# Neural-network predictions for known or invented materials (not first-principles results)

formula & space group & theory & low-frequency dielectric constant \\
\hline
double perovskite Sr2InTaO6 & - & ML-PBEsol & 23.9 \\
orthorhombic AgAu4I4F & I212121 & ML-HSEsol & 6.09 \\
monoclinic Ba10Sr5Co3O18 & C2/m & ML-r2SCAN+U and HSE06 & 27.0 \\
rhombohedral RbAl3(SeO4)2(OH)6 & R-3m & ML-r2SCAN & 6.24 \\